According to ML-r2SCAN+rVV10, the AlP(110)/tetragonal PbO(001) interface has a shortest distance across of 2.9 Å.
At the ML-r2SCAN+rVV10 level, the Na(110)/AlN(11-20) interface, fit 3 shows a shortest distance across of 2.4 Å.
At the ML-r2SCAN+rVV10 level, the rhombohedral Al2O3(01-12)/CdZnTe2(112) [zincblende (110)] interface shows a shortest distance across of 2.1 Å.
According to ML-r2SCAN+rVV10, the MgPd(110)/Cu3VSe4(100) interface has a shortest distance across of 2.5 Å.
At the ML-r2SCAN+rVV10 level, P42/nmc ZrO2(101) on Pnnm OsAs2(010) shows a shortest distance across of 1.9 Å.
According to ML-r2SCAN+rVV10, the GaAs(100)/NbGa3(101) interface has a shortest distance across of 2.5 Å.
According to ML-r2SCAN+rVV10, the CsH(100)/As2Te3(001) interface has a shortest distance across of 2.0 Å.
According to ML-r2SCAN+rVV10, the Sr2NI(0001)/NaYS2(10-14) interface, fit 4 has a shortest distance across of 3.3 Å.
At the ML-r2SCAN+rVV10 level, the Bi12SiO20(100)/Si(110) interface shows a shortest distance across of 1.6 Å.
According to ML-r2SCAN+rVV10, I4/mmm In(101) on Cc Cu2SiS3(010) has a shortest distance across of 2.6 Å.
According to ML-r2SCAN+rVV10, the TiAl3(001)/TiGa3(112) interface has a shortest distance across of 2.6 Å.
At the ML-r2SCAN+rVV10 level, the SnWO4(010)/Ba3Nb2O8(0001) interface shows a shortest distance across of 2.4 Å.
According to ML-r2SCAN+rVV10, the GeF2(100)/Nb2O5(100) interface has a shortest distance across of 1.9 Å.
According to ML-r2SCAN+rVV10, the TaS2(0001)/AlP(111)B interface, fit 2 has a shortest distance across of 2.3 Å.
According to ML-r2SCAN+rVV10, P-4m2 CdZnTe2(001) [zincblende (100)] on Cmcm CaAg(001) has a shortest distance across of 2.6 Å.
At the ML-r2SCAN+rVV10 level, the YSe(100)/In2O3(100) interface shows a shortest distance across of 2.0 Å.